Task: estimate the ML-RPBE result for the (112) surface of orthorhombic HoRu2SiRh in Cmcm.
Answer: H adsorption energy (RPBE) -0.77 eV

Q: What does ML-r2SCAN give for the (110) surface of NiY3 in Pnma?
A: The WF is 3.25 eV.